At the ML-r2SCAN+rVV10 with HSE06 band edges level, Co at the Zn position in potassium terbium zinc selenide KTbZnSe3 (Cmcm) (remark: further charges may be stable; 4f levels left out) shows a (0/−) defect level above the top of the valence band of 1.91 eV.
According to ML-r2SCAN+rVV10, Si2Hg2PbO7 (C2/c) has an estimated band gap of 2.79 eV.